Machine-learning estimates, not calculations

According to estimated r2SCAN+rVV10, YFeO3(110)/SrSb2O6(11-20) has a W_sep of 2.5 J/m^2. At the estimated r2SCAN+rVV10 level, P41212 Ti5Si4(101) on Pm-3m TiTc(100) shows a W_sep of 5.5 J/m^2. At the estimated r2SCAN+rVV10 level, YbSi2(11-20)/CaBr2(100) (remark: this method failed a lab check: work of separation) shows a W_sep of 0.5 J/m^2. According to estimated r2SCAN+rVV10, Ag(100)/CuAu(001) has a W_sep of 3.3 J/m^2. According to estimated r2SCAN+rVV10, TmAu(110)/Ca(110) has a W_sep of 1.6 J/m^2. According to estimated r2SCAN+rVV10, Cmcm TiSi2(010) on Pm-3n V3Sb(100) has a W_sep of 4.3 J/m^2. At the estimated r2SCAN+rVV10 level, TiN(100)/BaMoO3(111) shows a W_sep of 2.2 J/m^2. At the estimated r2SCAN+rVV10 level, cubic TaN(100)/RuGa2(111) (remark: this method failed a lab check: work of separation) shows a W_sep of 1.8 J/m^2.